Estimates, from a fitted model

# ML-estimated elastic modulus [GPa]; ML-estimated θ_D [kelvin]; ML-estimated atomic volume [Å³]; ML-estimated formation enthalpy [eV/atom]
AlMgPZr3, 166 372 19.22 -0.78
Cd0.96Zn0.04Se, 43.7 185 27.8 -0.73
Ti0.82Nb0.18C, 477 868 10.59 -0.9
gadolinium disilicide, 112 336 18.61 -0.61
Ba2IrO6Sb (I4/mmm), 153 351 13.79 -2.2
Sr2SmSbO6, 172 446 14.44 -3.0
TiSn, 137 321 20.3 -0.43
Y0.1Ho1.9Co0.95Si2.95, 177 411 18.00 -0.8